Surrogate-model predictions

zinc-blende BN, C_N-Li_i complex / estimated HSE06 / binding energy of the neutral pair 5.95 eV
cubic Y2O3, As-on-O substitution and a single La atom replacing Y on neighbouring sites / ML-predicted HSE06 / complex binding energy for total charge -1 0.18 eV
diamond, Mo_C substitutional defect and an interstitial F atom side by side / estimated HSE06 / charge-conserving binding energy for Mo_C(+1) + F_i(-1) → Mo_C–F_i(0) 2.11 eV
alpha-quartz SiO2, one K atom in an interstitial position and one F atom in place of a host O atom on neighbouring sites / surrogate HSE06 / binding energy when E_F lies at the conduction band's bottom 0 eV
tetragonal SrTiO3 (I4/mcm), Mg_Ti-Fe_i complex / ML-predicted HSE06 / binding energy with pair and constituents neutral 3.93 eV
ceria (CeO2), nearest-neighbour configuration of an extra Be atom between lattice sites and one C atom in place of a host O atom / surrogate HSE06 / binding energy (positive if they attract) (C_O(0) + Be_i(+2) → C_O–Be_i(+2)) 0.96 eV
tungstenite (WS2) (P63/mmc), In_W-O_i complex / surrogate HSE06 / binding energy of the complex formed via In_W(-1) + O_i(0) + h⁺ → In_W–O_i(0) 0.21 eV
zinc-blende InP (F-43m), complex of C substituting for In and a Se_P substitution / ML-estimated HSE06 / binding energy for all-neutral constituents 1.16 eV
cassiterite (SnO2), single As atom replacing O and a single Li interstitial on neighbouring sites / ML-estimated HSE06 / pair binding energy for a Fermi level at the valence band's top -1.21 eV
α-Al2O3, 1NN complex of the Cu interstitial with an interstitial Cu atom / surrogate HSE06 / binding energy (positive if they attract) (Cu_i(+2) + Cu_i(+3) → Cu_i–Cu_i(+5)) -1.57 eV
wurtzite BeO, B on Be's site next to B on Be's site / ML-HSE06 / association energy for B_Be(-2) + B_Be(-1) → B_Be–B_Be(-3) 1.65 eV
wurtzite ZnO (P63mc), Na at a Zn site next to P at an O site / estimated HSE06 / fixed-charge binding energy (q = +6) 4.45 eV
rhombohedral LaAlO3, V_La defect and substitutional Ti on the Al site side by side / ML-estimated HSE06 / binding energy, neutral complex from neutral partners 3.89 eV
4H-SiC (P63mc), F_C substitution beside a Cl_C substitution / ML-estimated HSE06 / fixed-charge binding energy for Cl_C(-1) + F_C(+1) → Cl_C–F_C(0) 1.86 eV
wurtzite AlN, complex of Zn on the Al site and a N atom at an interstitial site / surrogate HSE06 / association energy for Zn_Al(-1) + N_i(-3) → Zn_Al–N_i(-4) -1.28 eV
litharge-type SnO, first-neighbour pair formed by Li on the Sn sublattice and a single H interstitial / surrogate HSE06 / binding energy of the complex formed via Li_Sn(-1) + H_i(+1) → Li_Sn–H_i(0) 0.71 eV